ML-r2SCAN+rVV10 predicts that amorphous Mo41Si30Zr29 oxide (remark: a learned potential made the glass) has a formation energy of -2.85 eV/atom.
ML-r2SCAN+rVV10 predicts that monolayer BiOBr on NiAl(110) has an ideal work of separation (unrelaxed) of 0.28 J/m2.
ML-r2SCAN predicts that the a-SiO₂/a-HfO₂ heterostructure with a ternary oxide interlayer of 75 cation% Mg and 25 cation% Sc (remark: a learned potential made the glass; this method failed a lab check; the HfO2 is largely crystalline) has a V_th shift of -0.312 V.
ML-r2SCAN+rVV10 gives monoclinic O₅H₁₂AlN (space group Cm) an effective hole mass of 8.8 m_e.
ML-r2SCAN+rVV10 gives glassy Si₀.₄₅Al₀.₂₈P₀.₂₇O₂ (remark: a learned potential made the glass) a modulus of elasticity of 66 GPa.
ML-r2SCAN with HSE06 band edges predicts that a Ca(Ba) center in 1:2 ordered perovskite barium calcium tantalate (remark: further charges may be stable) has a charge-state transition level (+/0) referenced to the VBM of 0.69 eV.
ML-r2SCAN on a learned potential's paths gives Ge interstitial migration in orthorhombic strontium germanide (Sr₃Ge₅) (space group Cmcm) (path: the easiest) an activation barrier for hopping of 0.52 eV.
ML-r2SCAN predicts that a-HfSiO₄ with a crystalline TiTaC₂ overlayer, interfacial oxygen 4.5 nm⁻² (remark: a learned potential made the glass) has a work of separation W_sep without relaxation of 1.89 J/m2.